Within ML-r2SCAN on a learned potential's paths, Mo migration by the interstitial mechanism in Mo3Sn [P63/mmc] (path: the easiest) is found to have a diffusion barrier of 0.59 eV.
Within an ML model of a dielectric-dependent hybrid+SOC, the sodium antimonate/calcium hafnate interface (substrate: YLuO3(001)) (remark: this method failed a lab check) is found to have a valence band step from the second layer to the first layer of -0.21 eV.
the Im-3m vanadium(111)/P63mc gallium nitride (0001)B interface, fit 4 was studied in ML-r2SCAN+rVV10 with HSE06 band edges (remark: this method failed a lab check), where its Schottky barrier to the conduction band equals 0.58 eV.
Th3HfO8 [P21/c, #14] was studied in ML-DFT-PBEsol, where its G-modulus equals 78 GPa.
InSnRhF6 [P1] was studied in ML-DFT-HSE06, where its electronic dielectric constant equals 3.37.
Within ML-G0W0 with spin-orbit coupling, lithium calcium germanate [I-42m, #121] is found to have a predicted energy band gap of 7.35 eV.
The neutral Li vacancy in LiLuTe2 [P-3m1, #164] (Li-rich) was studied in ML-r2SCAN+rVV10, where its energy of formation equals 2.09 eV.
Within ML-r2SCAN+U, a (01-11) slab of Tl2MoF6 [P-3m1, #164] is found to have a surface energy γ of 0.21 J/m2.
Hf0.85Ta0.15O2.075 glass was studied in ML-r2SCAN+rVV10 (remark: a learned potential made the glass), where its volumetric mass density equals 9.32 g/cm^3.
Within ML-r2SCAN+rVV10, a neutral S vacancy in RbEuS2 [R-3m] (S-rich) is found to have an energy of formation of 1.74 eV.
Ta2O5-HfO2-Al2O3 glass (36.4 mol% Ta2O5 and 18.6 mol% Al2O3, balance HfO2) was studied in ML-r2SCAN with HSE06's shift (remark: a learned potential made the glass; this method failed a lab check), where its predicted Tauc bandgap Eg equals 4.88 eV.
A (010) slab of CaInTaO5 [C2/c, #15] was studied in ML-r2SCAN+rVV10, where its E_vac − E_VBM equals 6.53 eV.